Machine-learning estimates, not calculations

crystal & functional & work of separation [J/m²] \\
\hline
MAX-phase Ti$_2$AlN(10$\bar{1}$0) deposited on hexagonal Tm(0001) & estimated r2SCAN+rVV10 & 2.4 \\
Fm-3m Li2Te(111) on Fm-3m Mg2Sn(111) & estimated r2SCAN+rVV10 & 0.9 \\
hexagonal MoC(10$\bar{1}$0) deposited on AlB2-type YSi$_2$(10$\bar{1}$1) & estimated r2SCAN+rVV10 & 2.8 \\
cubic Ca$_3$BiN(110) deposited on orthorhombic BeSiN$_2$(010) & estimated r2SCAN+rVV10 & 1.1 \\